Surrogate-model predictions

formula, method, work of interfacial separation [J/m^2]
P-62m TaN(10-11) on Pm-3n V3Si(100), ML-estimated r2SCAN+rVV10, 4.03
film of tetragonal Pd4S(100) on tetragonal Zr3Te(110), ML-estimated r2SCAN+rVV10, 5.23